Estimates, from a fitted model

Each compound, then its ML-estimated total thermal conductivity [W/(cm K)]
HfAl1.2Cu0.8: 0.249
GdNaO8W2: 0.0293
Ba0.999Ce0.001F2.001 [Fm-3m, #225]: 0.066
bromine(I) fluoride (BrF): 0.0132
EuO0.96Se0.04: 0.0244
In0.95Ga0.05P: 0.226
PdTb4Zn: 0.0119
AgPSe2 [Fm-3m, #225]: 0.0084
NdTe1.41Sb0.59: 0.094
BBi3O9S: 0.0126
CaCl14Pd3: 0.0187
Y0.6Gd0.4VO4: 0.071
Sc(AgNi)3: 0.51
GdTiCo11: 0.171
K9HoTe6: 0.0093
Co5S8Tl: 0.0336
Ga4NaPrSe8: 0.0074
CrSb2Zr6: 0.065
CoInO3: 0.086
KTmTe2: 0.0200
LaCo0.2Cu0.8O3: 0.0272
Ag2Se4SnSr: 0.00494
Lu3O28Rb3Te6Ti2: 0.0188
AgCrTe2: 0.0064